{"formula": "orthorhombic CsVS3", "sg": "Immm, no. 71", "xc": "ML-r²SCAN+rVV10", "effective mass of electrons [m0]": 2.22}
{"formula": "MnWO3F2", "sg": "P21", "xc": "ML-r²SCAN+U", "effective mass of electrons [m0]": 4.2}
{"formula": "Tb7FeO12", "sg": "R-3", "xc": "ML-r²SCAN+rVV10", "effective mass of electrons [m0]": 29}
{"formula": "triclinic C10H22O4SeSn2", "sg": "P-1, no. 2", "xc": "ML-r²SCAN+rVV10", "effective mass of electrons [m0]": 2.73}
{"formula": "tetragonal MgHgCd2S4", "sg": "I-42m, no. 121", "xc": "ML-r²SCAN+rVV10", "effective mass of electrons [m0]": 0.190}
{"formula": "triclinic C16H13ClO4", "sg": "P1, no. 1", "xc": "ML-r²SCAN+rVV10", "effective mass of electrons [m0]": 8.8}
{"formula": "Sr6YGa(BO3)6", "sg": "P-1", "case": "carriers: electrons", "xc": "ML-HSE06 with spin-orbit coupling where it matters", "effective mass of electrons [m0]": 0.55}
{"formula": "orthorhombic K2GaInSe4", "sg": "Fddd, no. 70", "xc": "ML-r²SCAN+rVV10", "effective mass of electrons [m0]": 0.34}
{"formula": "monoclinic ZnScOF3", "sg": "P2/m, no. 10", "xc": "ML-r²SCAN+rVV10, without spin-orbit coupling, over all directions", "effective mass of electrons [m0]": 0.61}
{"formula": "monoclinic Si12H12CdBr2N2", "sg": "C2/c, no. 15", "xc": "ML-r²SCAN+rVV10", "effective mass of electrons [m0]": 1.45}
{"formula": "tetragonal Na10O3Br4", "sg": "I4/mmm, no. 139", "xc": "ML-DFT (r2SCAN)", "effective mass of electrons [m0]": 0.36}
{"formula": "monoclinic BiInSe3", "sg": "P2_1/m, no. 11", "xc": "ML-r²SCAN+rVV10", "effective mass of electrons [m0]": 0.28}
{"formula": "triclinic Ge20H16Cl6N4O4", "sg": "P-1, no. 2", "xc": "ML-r²SCAN+rVV10", "effective mass of electrons [m0]": 1.61}
{"formula": "monoclinic Sn4Se3S", "sg": "Pm, no. 6", "xc": "ML-r²SCAN+rVV10", "effective mass of electrons [m0]": 0.277}
{"formula": "YCl3·6H2O", "sg": "P2/c", "xc": "ML-r²SCAN+rVV10", "effective mass of electrons [m0]": 0.49}
{"formula": "orthorhombic NiV2(NH3)2O6", "sg": "Pnma, no. 62", "xc": "ML-r²SCAN+U", "effective mass of electrons [m0]": 4.5}